# Approximate values from a learned model for possibly hypothetical materials (not first-principles results)

Bi3Sb/amorphous hafnium oxide interface; ML-r2SCAN meta-GGA (remark: a learned potential made the glass); unrelaxed work of separation: 0.27 J/m²
amorphous Be0.8Si0.2O1.2 gate dielectric on silicon; ML-r2SCAN with hybrid band edges (remark: a learned potential made the glass; this method failed a lab check); electron barrier: 2.58 eV
Sr3In3N5 (P-1), neutral nitrogen vacancy, under nitrogen-rich conditions; ML-r2SCAN meta-GGA; defect formation energy: 0.57 eV
a-Te-Ge-Sb (29 at.% Ge and 28 at.% Sb, balance Te); ML-r2SCAN+rVV10 (remark: a learned potential made the glass); density: 5.73 g/cm³
La2CrO2Se2 (P-1), (1-10) surface, from the bulk band edges; ML-r2SCAN meta-GGA; ionization energy: 3.73 eV
SrCaLaBiO6 (210) surface (Pc), from the bulk band edges; ML-r2SCAN meta-GGA; ionization energy: 6.18 eV
a-Sn-Zn-In-W-O (cation ratio Sn:Zn:In:W = 49:20:19:12); ML-r2SCAN with HSE06's shift (remark: a learned potential made the glass; this method failed a lab check); predicted Tauc gap: 2.95 eV
amorphous W92Si8 oxide; ML-r2SCAN with HSE06's shift (remark: a learned potential made the glass; this method failed a lab check); predicted Tauc gap: 3.97 eV
MnFeO2 (C2/m); ML-r2SCAN+U; bulk modulus: 152 GPa
monoclinic Lu4Al2O9; ML-DD-RSH-CAM with spin-orbit coupling; predicted band gap: 7.37 eV
Be2ZnGe3N6 (P-6m2), temperature: 300; ML-r2SCAN meta-GGA; mean lattice thermal conductivity with one isotope of each element at 300 K by the Boltzmann equation in r2SCAN: 48 W/(m K)
ZnSiAsP (I212121), (011) surface, from the bulk band edges; ML-HSE06 hybrid DFT; ionization energy: 5.08 eV
BaSn0.25Zr0.75O3/lead titanate heterostructure, (001) orientation, at the in-plane lattice constant of SrTiO3; an ML model of a dielectric-dependent hybrid + spin-orbit coupling (remark: this method failed a lab check); hole barrier from the first layer into the second: -1.50 eV
HfTiN (100) surface (P4_12_12); ML-RPBE; adsorption energy of Cl by RPBE: -2.75 eV
C6H8N4 (P21/c); ML-r2SCAN meta-GGA; hole mass: 4.3 m_e
FeSi24Sn7 (Imm2); ML-r2SCAN meta-GGA; shear modulus: 47.0 GPa
LaMoN3 (P2_1/m); ML-G0W0 with spin-orbit coupling; predicted band gap: 2.14 eV
Sn2Nb2O7 (C2/m); ML-HSE06 hybrid DFT; electronic permittivity: 5.28
BaMg(CO3)2 (R-3c), temperature: 300; ML-r2SCAN meta-GGA; mean lattice thermal conductivity with one isotope of each element at 300 K by the Boltzmann equation in r2SCAN: 1.39 W/(m K)
Y2PdCoGe2 (P-6m2); ML-r2SCAN meta-GGA; plasma frequency: 2.81 eV
Al3In2Sb3Se3 (010) surface (Pmmn); ML-r2SCAN meta-GGA; surface energy: 0.34 J/m2
V2PtAl (I-4m2); ML-r2SCAN meta-GGA; predicted band gap: 0.00 eV
vanadium(110)/ML indium monoselenide; ML-r2SCAN+rVV10 with HSE06 band edges (remark: this method failed a lab check); electron barrier: 0.95 eV
K2Na4(O2)3 (011) surface (Pbca); ML-r2SCAN+rVV10; ionization energy: 2.25 eV